Estimates for ideal, clean interfaces

- trigonal MgAl2C2(10-11) with a bct indium(101) overlayer: ML-r2SCAN+rVV10 (remark: this method failed a lab check: work of separation) interface separation energy 0.83 J/m²
- rhombohedral KErTe2(10-14) with a rhombohedral strontium cyanamide (01-12) overlayer: ML-r2SCAN+rVV10 interface separation energy 0.48 J/m²
- Pm-3m HoTl(111) on Pmc21 AlGaN2(110) [wurtzite (10-10)]: ML-r2SCAN+rVV10 (remark: this method failed a lab check: work of separation) interface separation energy 2.2 J/m²
- hexagonal Zr5Al3C(10-10) with an orthorhombic FeAl6(001) overlayer: ML-r2SCAN+rVV10 interface separation energy 3.06 J/m²
- F-43m BN(111)B on Pnma BaI2(001): ML-r2SCAN+rVV10 interface separation energy 0.73 J/m²
- P63/mmc Cr2AlC(0001) on P63/mmc Hf(0001): ML-r2SCAN+rVV10 interface separation energy 4.96 J/m²
- trigonal germanium dioxide (10-10) with a monoclinic scandium tantalate (110) overlayer: ML-r2SCAN+rVV10 interface separation energy 1.79 J/m²
- I4/mmm Pa(110) on Cmcm SrSn(111): ML-r2SCAN+rVV10 interface separation energy 1.79 J/m²
- cubic germanium(111) with a grossite calcium dialuminate (100) overlayer: ML-r2SCAN+rVV10 interface separation energy 0.75 J/m²
- Fm-3m Au(111) on Pm-3m Ti3AlC(100): ML-r2SCAN+rVV10 interface separation energy 3.15 J/m²
- Pm-3m MgAu(110) on I-4 Ni3P(101): ML-r2SCAN+rVV10 interface separation energy 2.28 J/m²
- monoclinic AlGa3N4(010) [wurtzite (11-20)] with a hexagonal molybdenum diselenide (0001) overlayer: ML-r2SCAN+rVV10 interface separation energy 0.39 J/m²
- tetragonal dimolybdenum boride (001) with a hexagonal hafnium diboride (11-20) overlayer: ML-r2SCAN+rVV10 interface separation energy 4.92 J/m²
- cubic barium stannate (100) with an α-Al(111) overlayer: ML-r2SCAN+rVV10 (remark: this method failed a lab check: work of separation) interface separation energy 2.03 J/m²